Estimates, from a fitted model

For each compound: ML-estimated lattice parameter [ångströms]; ML-estimated compression modulus [GPa]; ML-estimated θ_D [K]
LiLa2Pd (Fm-3m), 7.84 42.3 149
C2BrO (P43212), 6.78 8.7 173
BaPdTeF (P4/nmm), 4.418 55 197
K6Br4O (R-3c), 10.27 17.2 186
TiCo0.075Ni0.175S2 (P-3m1), 6.151 72 403
Zr2GaFe2O (I-42d), 6.72 169 393
CsCl-type YbRu, 3.515 116 213
ordered NaCd0.5Mg0.5 (F-43m), 8.33 19.2 200
CoV4Bi2 (I4/mcm), 9.37 99 263
K3Y2I9 (P6_3/mmc), 8.62 11.5 119
YZn0.83Ga0.17 (Pm-3m), 4.110 63 298
Ba2PdO2Br2 (I4/mmm), 4.255 51 223
NaCaCl3 (R-3), 6.79 24.3 265
Gd0.74O4VY0.26 (I4_1/amd), 7.23 125 411
Au4Al3Ge20 (Pm-3n), 8.35 82 257
CdNa2 (P6_3/mmc), 6.66 14.8 170
Lu0.5Mg0.5CdCu4 (F-43m), 7.85 107 270
NaSr2OsO6 (I4/m), 6.52 102 344
Zn2NiPt (Fm-3m), 3.527 168 314
InSn2Cl5 (I4/mcm), 8.87 21.3 169
Sr2Dy0.94Gd0.06SbO6 (Fm-3m), 7.71 146 453
KBa4Ta3O12 (P6_3mc), 5.747 110 353
NaRu2Ga2 (I4/mmm), 4.282 102 288
TmHfSb (I4/mmm), 4.162 87 215
NaBaAs (P-62m), 8.29 33.9 228
SrLa2O4 (I-43d), 7.40 96 365
HfMn3Ir (Pm-3m), 5.362 162 355
SmSi2Pd2 (I4/mmm), 4.168 135 334
Sr5Al5Ge (P-6m2), 6.43 37.4 285
CuCa2N2 (P-3m1), 3.827 79 420
Mg2CdN2 (I-42d), 4.310 112 474
Na2O4Pt (I4/mmm), 7.28 66 343